Output of a DFT surrogate for materials that may not exist (not calculations).

ML-r2SCAN run on Au₂₂IrMg₂Mo₂Ni (space group No. 217) finished: hydrostatic bulk modulus = 147 GPa
ML-r2SCAN run on Pd₂ZnZr₃ (space group No. 99) finished: Poisson ratio = 0.350
ML-r²SCAN + spin-orbit coupling run on As2I6Br9N3 (space group P63) finished: r2SCAN gap with the coupling = 1.41 eV
ML-r2SCAN run on La2HfZr4Ag4Sb5 (space group P4/mmm) finished: least unscreened plasma energy over polarisations = 1.71 eV